Predictions of a model fitted to DFT for possibly hypothetical materials (not simulated directly):

[ML-r2SCAN+rVV10] C22H30Cl4N8Re (space group P-1, no. 2): DOS effective mass m*_DOS (holes) = 13.0 mₑ
[ML-r2SCAN+rVV10] Fr2AmF6 (space group I4/mmm, no. 139): electron effective mass along c = 24.7 mₑ